Estimates, from a fitted model

# ML-estimated atomic volume [Å³]; ML-estimated shear modulus [GPa]
CuNaIO4, 14.2 20.7
Ag2Ni2B12O21, 9.2 68
MgNi6Ge6, 13.5 66
K2Ni2B12O21, 10.9 39.9
YbRu3, 15.9 59
Yb6PrDyCu6O18, 11.9 67
LaTa2AgO7, 13.6 68
CsGeN4O2, 17.5 14.8
LaNbCr2Se9, 22 28.9
I6K2Pd, 38 4.95
K4ZnMo3O12, 17.1 15.5
Hf3Tl2Cl12O, 27 9.1
Ba4Sm4Zn3PdO15, 14.7 55
AlCuNO5, 12.5 25.5
CoHg6H2SO4 (C2/c), 17.0 16.2
K4Mo21Se25, 22 19.1
MgCuBi, 21 30.8
K5Zr4AlNi2F28, 14.3 26.2
Na2CoP4H8O16, 10.4 23.0
CsTa4Br11, 28 10.5
Cr2SiRh, 12.5 98
Zn3H14S3N2O16, 9.3 16.3
LiCa2Au3, 21 21.1
Ta2P4O15 (P-1), 13.8 40.5
Sm3Fe5O12, 12.2 70
MnP2, 13.3 130
KMg4(NdO3)3, 12.8 75
Rb2HgI4 (P21), 46 4.31
AuCdH6C5OF3, 11.8 6.0
K2P2PbO7, 15.2 21.8
LiTa2, 17.6 53
Cs3Ca3InP4, 32 14.5